Mn$_3$Ru$_4$Zn (C2/m) by ML-r2SCAN meta-GGA → width of the photon-energy range with hyperbolic dispersion 0.000 eV
Ba$_2$CuNi$_2$ (Cm) by ML-r2SCAN meta-GGA → width of the photon-energy range with hyperbolic dispersion 0.000 eV
SrMg3Co6Rh6 (P63/mmc) by ML-r2SCAN meta-GGA → width of the photon-energy range with hyperbolic dispersion 0.000 eV
N$_4$Sc$_3$Th (Cmmm) by ML-r2SCAN meta-GGA → width of the photon-energy range with hyperbolic dispersion 0.000 eV
Ba$_4$RhZn$_3$ (Pmm2) by ML-r2SCAN meta-GGA → width of the photon-energy range with hyperbolic dispersion 0.000 eV
Ag$_5$BaO$_6$ (C2/m) by ML-r2SCAN meta-GGA → width of the photon-energy range with hyperbolic dispersion 0.314 eV
MnNbPd (F222) by ML-r2SCAN meta-GGA → width of the photon-energy range with hyperbolic dispersion 0.000 eV
Pt$_4$Zn$_2$Zr$_3$ (C2/m) by ML-r2SCAN meta-GGA → width of the photon-energy range with hyperbolic dispersion 0.000 eV
Au$_3$Ir (P4/mmm) by ML-r2SCAN meta-GGA → width of the photon-energy range with hyperbolic dispersion 0.000 eV
NbSiAg6OsAu (Pnma) by ML-r2SCAN meta-GGA → width of the photon-energy range with hyperbolic dispersion 0.000 eV
Ga$_2$ScZn$_2$ (P4/nmm) by ML-r2SCAN meta-GGA → width of the photon-energy range with hyperbolic dispersion 0.000 eV
Ag$_3$In$_5$Mg$_{12}$Y$_{10}$ (P3m1) by ML-r2SCAN meta-GGA → width of the photon-energy range with hyperbolic dispersion 0.000 eV
La4GeAs2S (P2/m) by ML-r2SCAN+rVV10 → width of the photon-energy range with hyperbolic dispersion 0.000 eV
AuGe$_4$LaPPt$_3$ (P3m1) by ML-r2SCAN meta-GGA → width of the photon-energy range with hyperbolic dispersion 0.000 eV
Ge$_2$Ir$_3$Mn$_3$Nb$_5$Ru (P31m) by ML-r2SCAN meta-GGA → width of the photon-energy range with hyperbolic dispersion 0.000 eV
BiRu$_2$Sc$_6$ (Immm) by ML-r2SCAN meta-GGA → width of the photon-energy range with hyperbolic dispersion 0.000 eV